Estimates for ideal, clean interfaces

Task: estimate the surrogate r²SCAN+rVV10 result for Mo(100) on HfPdSn(100) (remark: this method failed a lab check: work of separation).
Answer: work of separation 4.77 J/m²